At the ML-r2SCAN level, SrMg2Ir2 in I4/mmm shows a mean sound speed of 2.31 km/s.
According to ML-r2SCAN+rVV10 and r2SCAN, BaNa2SnSeS3 in P1 has a largest shear thickness coupling k2 of 9.1 %.
At the ML-r2SCAN level, Be3GaAsTe3 in P3m1 (at 300 K) shows a median lifetime (heat carriers) of 82 ps.
At the ML-r2SCAN level, SrCrCoPdP3 in Cmc21 shows an interband ε2 (2 eV) of 14.9.
According to ML-r2SCAN, YRuSn in P-62m has an interband ε2 (1.5 eV) of 20.6.
According to ML-r2SCAN, InB12C2 in Cm (temp. 300 K) has a median free path (heat carriers) of 145 nm.
At the ML-r2SCAN with spin–orbit coupling level, Ca6ZrO8 in Fm-3m shows a r2SCAN gap with the coupling of 4.78 eV.
At the ML-r2SCAN level, Y3ScAl8 in R3m shows an interband ε2 (0.5 eV) of 48.
At the ML-r2SCAN level, NaSr2ReH6 in P1 shows a r2SCAN gap without the coupling of 1.87 eV.
According to ML-r2SCAN with spin–orbit coupling, Ag2TiF6 (silver hexafluorotitanate) in P21/c has a valence spin splitting of 0.00 meV.
At the ML-r2SCAN level, Y3Ir2Ga7 in Cmmm shows a reflectance (450 nm) of 48.2 %.
According to ML-r2SCAN with HSE06 band edges, a Be-on-Zn antisite (Be_Zn) in Be2ZnS3 in Cc (in the growth environment that most promotes this defect) (remark: further charges may be stable) has a formation energy with Fermi level at valence band top (charge +2) of 1.04 eV.